ML estimates for real and hypothetical materials (not simulated directly):

SrSi7P10 [P1], Li on Sr's site / ML-r2SCAN with HSE06 band edges (remark: further charges may be stable) / transition level ε(0/-) measured from the VBM: 0.48 eV